Surrogate-model predictions

According to ML-predicted HSE, a zirconium–cobalt defect pair (Zr_{Hf}–Co_{i}) in HfO2 (hafnium(IV) oxide) (Pca21) (remark: shallow levels aren't counted) has a (0/-1) charge transition level above the VBM of 5.01 eV.
According to ML-estimated HSE, a carbon–platinum defect pair (C_{Si}–Pt_{Si}) in 3C-carborundum (remark: shallow levels aren't counted) has a (+1/0) charge transition level above the VBM of 0.42 eV.